Formula, Symmetry, Theory, Remark, Result
Mg4Ta3Sn9Rh8 (001), P4/mmm, ML-r2SCAN, -, specific surface energy 0.62 J m-2
MoSe2 monolayer on a NiAl(110) electrode, -, ML-r2SCAN+rVV10, -, energy per unit area to separate the interface into unrelaxed slabs 0.74 J m-2
interface between PtSn2 and InAlAs2(110), -, ML-r2SCAN, -, interfacial energy 0.71 J m-2
Pt3Sn(111) on a baddeleyite-structured HfO2(−111) substrate, -, ML-r2SCAN+rVV10, this method failed a lab check, work of separation (WoS) 1.07 J m-2